Properties predicted by machine learning for possibly hypothetical materials (not calculations).

Within ML-hybrid DFT (HSE06), Lu₃NpO₄Cl₄ in P4mm is found to have an estimated VBM–CBM gap of 3.2 eV. Within ML-DFT (r2SCAN), In(TeO₃)H in P-1 (for T = 300 K) is found to have a κL (isotopically pure) of 4 W/(m K). Within ML-r2SCAN+rVV10 with HSE06 band edges, BeSe(110) (F-43m) covered by KLaO₂(10-14) (R-3m) is found to have a valence band step from the substrate to the film of 0.8 eV. NaUN₂(101) surface in I4₁/amd (from the bulk band edges) was studied in ML-DFT (r2SCAN), where its IP equals 2.3 eV. Y5Ge4 in C2/m was studied in ML-DFT (r2SCAN), where its shear modulus equals 45 GPa. CsAg₂VCl₈ in P-1 was studied in ML-hybrid DFT (HSE06), where its estimated VBM–CBM gap equals 0.5 eV. Nb on ZnS(001) was studied in ML-DFT (r2SCAN), where its interfacial energy equals -0.1 J/m2. Within ML-r2SCAN+rVV10 with HSE06 band edges, Ca-terminated CaZrO₃(010) covered by Ag(111) is found to have an n-type Schottky barrier of 2.5 eV. Within ML-r2SCAN+rVV10 with HSE06 band edges, the CuZn(110)/1L-GeSe contact (remark: this method failed a lab check) is found to have an n-type Schottky barrier of 1.0 eV. Lu₅InTeO₁₂ in C2 (temperature: 300) was studied in ML-DFT (r2SCAN), where its average lattice thermal conductivity κL at 300 K without isotope scattering (Boltzmann transport equation, r2SCAN) equals 8 W/(m K). amorphous Sc80Zr12Ta8 oxynitride with 50% N was studied in ML-r2SCAN+rVV10 (remark: a learned potential made the glass), where its formation energy equals -2.7 eV/atom. TaIr on AlP(001) was studied in ML-r2SCAN with HSE06 band edges (remark: this method failed a lab check), where its n-type Schottky barrier equals 0.6 eV.